ML-r²SCAN gives AuSc on amorphous Al2O3 (remark: a learned potential made the glass) an unrelaxed interfacial separation energy per unit area of 2.8 J/m2.
ML-r²SCAN gives the (110) facet of tetragonal In2CS in I-42d (from the bulk band edges) an IP of 5.5 eV.
ML-r²SCAN+rVV10 with HSE06 band edges predicts that P63mc ZnO(11-20) on Fd-3m C(100) has a valence band offset ΔEv (positive if lower in C) of -1.5 eV.
ML-r²SCAN predicts that trigonal strontium niobium nitride Sr2NbN3 in P-3m1 has an estimated Eg of 1.1 eV.
ML-r²SCAN and HSE06 gives TlV5Se8 in Cm a high-frequency dielectric constant of 12.
ML-r²SCAN+rVV10 gives Ibam SiSe2 (110)/Fm-3m NaBr (100) (remark: this method failed a lab check) a separation work of 0.1 J/m2.
ML-r²SCAN gives tetragonal Sc-Y-Ag compound ScY4Ag in P4/mmm a plasma energy of 2.5 eV.
ML-HSE gives the (111) facet of cubic Sr2CaTeO6 in Fm-3m (from the bulk band edges) an IP of 4.3 eV.
ML-r²SCAN predicts that melt-quenched amorphous Y-Si-Zr-O (cation ratio Y:Si:Zr = 46:44:10) (remark: a learned potential made the glass) has a static dielectric constant of 12.
an ML model of a dielectric-dependent hybrid + SOC gives the junction between β-AlGaO3 and β-(AlxIn1−x)2O3 (x = 0.75) on β-Al0.5Ga1.5O3(010) (remark: this method failed a lab check) a valence band offset ΔEv (positive if lower in β-Al1.5In0.5O3) of 0.2 eV.
ML-r²SCAN+rVV10 gives a-W-B (29 at.% B, balance W, density 2.890 g/cm³) (remark: a learned potential made the glass) a modulus of elasticity of 422 GPa.
ML-HSE predicts that triclinic gadolinium tantalum oxide GdTa7O19 in P1 has an estimated Eg of 4.4 eV.
ML-r²SCAN+rVV10 predicts that amorphous Ta49Hf31Bi20 oxide (remark: a learned potential made the glass) has a ρ of 8.5 g/cm3.
ML-r²SCAN+rVV10 gives ML PtSe2 contacted by VN (100) an unrelaxed separation energy per unit area of 0.8 J/m2.
ML-HSE predicts that orthorhombic MnAlSn2Mo3S8 in F222 has an estimated Eg of 1.2 eV.
ML-HSE predicts that monoclinic Fr12TeS2F6 in C2/m has an estimated Eg of 2.0 eV.
ML-HSE predicts that rhombohedral potassium cerium hafnium sulfide K3Ce3HfS8 in R-3m has a high-frequency dielectric constant of 4.2.
ML-r²SCAN+rVV10 predicts that melt-quenched amorphous (Si0.78Te0.18Ti0.04)O2 (remark: a learned potential made the glass) has a formation energy relative to the pure elements of -2.6 eV atom⁻¹.
ML-r²SCAN gives monoclinic Pb2HgO2IBr in Cm (remark: without LO-TO splitting) a highest optical phonon frequency at Γ of 521 cm-1.
ML-HSE06 + SOC gives the junction between In0.0625Ga0.9375As0.125P0.875 and AlxGa1−xAs (x = 0.0625) on AlAs0.8125Sb0.1875(001) (remark: this method failed a lab check) a conduction band offset ΔEc (positive if lower in In0.0625Ga0.9375As0.125P0.875) of -0.1 eV.
ML-r²SCAN gives V_Ga (q = 0) in rhombohedral LiGaO2 (lithium gallate) in R-3m (gallium-rich environment) an E_form of 9.5 eV.
ML-DD-RSH-CAM predicts that Zr_Al in spodumene (LiAlSi2O6) (remark: further charges may be stable) has a donor level (+1/0) above Ev of 7.4 eV.
ML-r²SCAN predicts that tetragonal strontium rhodium tantalum oxide Sr2RhTaO6 in I4/m has an electron effective mass of 0.5 m_e.
ML-HSE gives the (0001) surface of CsRbB2Cl8 in P-3 (from the bulk band edges) an IP of 8.1 eV.
ML-r²SCAN gives rhombohedral zinc beryllium sulfide ZnBeS2 in R3m an electronic part of the relative permittivity at the r²SCAN level of 5.2.
ML-HSE06 + SOC predicts that the junction between GaAs0.25P0.5Sb0.25 and ZnxCd1−xS (x = 0.5625) on MgSe(001) (remark: this method failed a lab check) has a valence band offset ΔEv (positive if lower in Zn0.5625Cd0.4375S) of 1.4 eV.
ML-r²SCAN gives the Zr5Ge3/CdSe (10-10) contact an interfacial energy of -0.3 J/m2.
ML-r²SCAN+rVV10 gives tetragonal cerium niobium silicide CeNbSi in P4/nmm an estimated Eg of 0.0 eV.
ML-HSE gives Sb_Se in orthorhombic CsAs2Se3 in Pnma (remark: further charges may be stable) a donor level (+1/0) above Ev of 0.8 eV.
ML-r²SCAN gives Ca3Hg2Al9 in C2/c a heat of formation of -0.3 eV atom⁻¹.
ML-r²SCAN gives the TiPt8/AlGaAs2 (001) contact an interfacial energy of -0.1 J/m2.
ML-r²SCAN+rVV10 with HSE06 band edges predicts that Rh (001) on top of corundum-structured Ga2O3 (0001) has a Schottky barrier to the conduction band of 1.9 eV.